Surrogate-model predictions for known or invented materials:

Compound  Functional  Remark  Estimated Tauc-plot optical bandgap [eV]
Bi35Si43Sb22 glass  ML-r2SCAN with HSE06's shift  a learned potential made the glass; this method failed a lab check  0.55
51.4Nb2O5-32.1Y2O3-16.5HfO2 glass (mol%)  ML-r2SCAN with HSE06's shift  a learned potential made the glass; this method failed a lab check  4.40
Zr6Se79Te15 glass  ML-r2SCAN with HSE06's shift  a learned potential made the glass; this method failed a lab check  1.09
amorphous Co66Bi22Nb12 oxide  ML-r2SCAN with HSE06's shift  a learned potential made the glass; this method failed a lab check  3.66
46Al2O3-54SiO2 glass (mol%)  ML-r2SCAN with HSE06's shift  a learned potential made the glass; this method failed a lab check  6.07
87.6ZnO-8.4Al2O3-3.9Ta2O5 glass (mol%)  ML-r2SCAN with HSE06's shift  a learned potential made the glass; this method failed a lab check  2.98
amorphous Zr70Sb24Al6 oxide  ML-r2SCAN with HSE06's shift  a learned potential made the glass; this method failed a lab check  4.59
Si0.81Ge0.12Zr0.07O0.428N1.048 glass  ML-r2SCAN with HSE06's shift  a learned potential made the glass; this method failed a lab check  3.73
amorphous W68N32 oxynitride with 29% N  ML-r2SCAN with HSE06's shift  a learned potential made the glass; this method failed a lab check  3.24
75SnO2-20SiO2-5ZnO glass (mol%)  ML-r2SCAN with HSE06's shift  a learned potential made the glass; this method failed a lab check  2.64
amorphous Pt56Ge37Fe7 oxide  ML-r2SCAN with HSE06's shift  a learned potential made the glass; this method failed a lab check  3.80
In7Te63S23Se7 glass  ML-r2SCAN with HSE06's shift  a learned potential made the glass; this method failed a lab check  0.61
amorphous Hf78Mg22 oxynitride with 39% N  ML-r2SCAN with HSE06's shift  a learned potential made the glass; this method failed a lab check  3.53
73.3Lu2O3-17.1Al2O3-9.5MgO glass (mol%)  ML-r2SCAN with HSE06's shift  a learned potential made the glass; this method failed a lab check  5.11
Se7Ge14Te79 glass  ML-r2SCAN with HSE06's shift  a learned potential made the glass; this method failed a lab check  0.62
Si0.72Ca0.17B0.11O1.381N0.263 glass  ML-r2SCAN with HSE06's shift  a learned potential made the glass; this method failed a lab check  5.93
88.3SnO2·6.1Ga2O3·5.6In2O3 glass  ML-r2SCAN with HSE06's shift  a learned potential made the glass; this method failed a lab check  2.22
57.1SiO2-28.6MgO-14.3Al2O3 glass (mol%)  ML-r2SCAN with HSE06's shift  a learned potential made the glass; this method failed a lab check  6.10
La0.52Si0.48O1.181N0.373 glass  ML-r2SCAN with HSE06's shift  a learned potential made the glass; this method failed a lab check  4.39
Si0.53Sr0.31B0.16O0.822N0.525 glass  ML-r2SCAN with HSE06's shift  a learned potential made the glass; this method failed a lab check  4.97
84TeO2-16PbO glass (mol%)  ML-r2SCAN with HSE06's shift  a learned potential made the glass; this method failed a lab check  3.57
83.7TiO2-16.3Ga2O3 glass (mol%)  ML-r2SCAN with HSE06's shift  a learned potential made the glass; this method failed a lab check  4.10
37.9B2O3-33.1HfO2-29SiO2 glass (mol%)  ML-r2SCAN with HSE06's shift  a learned potential made the glass; this method failed a lab check  6.38
69TiO2-12.5Nb2O5-6.5Al2O3-11.9SiO2 glass (mol%)  ML-r2SCAN with HSE06's shift  a learned potential made the glass; this method failed a lab check  4.13
amorphous Hf37Ge22Ga41  ML-r2SCAN with HSE06's shift  a learned potential made the glass; this method failed a lab check  2.35
63.9SiO2-25.2B2O3-10.9P2O5 glass (mol%)  ML-r2SCAN with HSE06's shift  a learned potential made the glass; this method failed a lab check  7.94
49Ta2O5-33Al2O3-18Y2O3 glass (mol%)  ML-r2SCAN with HSE06's shift  a learned potential made the glass; this method failed a lab check  4.94
amorphous As31Ti10Sb15Se44  ML-r2SCAN with HSE06's shift  a learned potential made the glass; this method failed a lab check  1.20
Si0.66La0.25B0.06Al0.03O1.471N0.239 glass  ML-r2SCAN with HSE06's shift  a learned potential made the glass; this method failed a lab check  5.58
amorphous As18Ge8Te74  ML-r2SCAN with HSE06's shift  a learned potential made the glass; this method failed a lab check  0.63
47.7Al2O3-48.5HfO2-3.8Sc2O3 glass (mol%)  ML-r2SCAN with HSE06's shift  a learned potential made the glass; this method failed a lab check  5.85
Ga33Te30S37 glass  ML-r2SCAN with HSE06's shift  a learned potential made the glass; this method failed a lab check  1.09